Calculated results with some random noise added

When the carbon-iron pair ($\mathrm{C_{O}}$–$\mathrm{Fe_{Ga}}$) in β-gallia (space group C2/m) is calculated with approximate HSE, the E$_{bind}$ (neutral defects, positive means attraction) is -0.13 eV.
When the fluorine-tin pair ($\mathrm{F_{O}}$–$\mathrm{Sn_{Si}}$) in alpha-quartz silicon dioxide (space group P3$_{2}$21) is calculated with approximate HSE, the E$_{bind}$ (($\mathrm{F_{O}}$-$\mathrm{Sn_{Si}}$)$^{1+}$ formed from $\mathrm{F_{O}}^{1+}$ + $\mathrm{Sn_{Si}}^{0}$, positive means attraction) is 0.58 eV.
When the germanium-titanium pair ($\mathrm{Ge_{Zr}}$–$\mathrm{Ti_{Zr}}$) in monoclinic zirconium oxide is calculated with approximate HSE, the E$_{bind}$ (E$_{F}$ at midgap, positive means attraction) is -0.11 eV.
When the gallium-oxygen pair ($\mathrm{Ga_{Si}}$–$\mathrm{O_{i}}$) in 4H-silicon carbide (space group P6$_{3}$mc) is calculated with approximate HSE, the (1+/0) donor level above the valence band is 0.67 eV.
When the nitrogen-nickel pair ($\mathrm{N_{Si}}$–$\mathrm{Ni_{i}}$) in silicon-I is calculated with approximate HSE (remark: the host may rearrange around N_Si–Ni_i(0)), the E$_{bind}$ (neutral defects, positive means attraction) is 0.4 eV.
We ran approximate HSE on F on O's site next to a vacancy of O in HfO2 (space group Pca21) and found that its (1+/0) donor level above the valence band is 5.29 eV.
We ran approximate HSE on interstitial bromine diffusion in gallium(III) nitride (space group P6$_{3}$mc) (wurtzite, -1 charge state) and found that its barrier to long-range migration in three dimensions is 1.41 eV.